Machine-learning estimates, not calculations

Q: What does ML-HSE give for V_O-mediated P_O diffusion in BeO (space group P63mc) (wurtzite, -1 charge state)?
A: The migration barrier is 5.29 eV.

Q: What does surrogate HSE give for migration of the F interstitial in GaP (space group F-43m) (zinc-blende, +1 charge state)?
A: The migration barrier is 1.95 eV.

Q: What does surrogate HSE give for migration of the W interstitial in GaSb (space group F-43m) (zinc-blende, neutral)?
A: The migration barrier is 1.08 eV.

Task: estimate the ML-predicted HSE result for Au migration by the interstitial mechanism in HfSiO4 (space group I41/amd) (zircon-type, charge +3).
Answer: migration barrier 0.99 eV

Q: What does surrogate r²SCAN give for P migration by the interstitial mechanism in Ga2O3 (space group C2/m) (β-phase, charge +1)?
A: The migration barrier is 1.05 eV.

Task: estimate the ML-estimated r²SCAN result for migration of the C interstitial in AlN (space group P63mc) (wurtzite, neutral).
Answer: migration barrier 1.84 eV

Task: estimate the ML-predicted r²SCAN result for migration of the Sb interstitial in Si3N4 (space group P63/m) (β-phase, +1 charge state).
Answer: migration barrier 0.1 eV

Q: What does ML-predicted HSE give for migration of the Co interstitial in SnO (space group P4/nmm) (tetragonal, +3 charge state)?
A: The migration barrier is 0.96 eV.